Estimated by a model fitted to DFT

| Formula | Theory | Remark | Work of separation [J/m2] |
|---|---|---|---|
| Fm-3m YSb(100) on P6/mmm LaGa2(0001) | ML-predicted r2SCAN+rVV10 | - | 1.41 |
| cubic Ta(110) deposited on orthorhombic Ca₂SnO₄(101) | ML-predicted r2SCAN+rVV10 | this method failed a lab check: work of separation | 2.35 |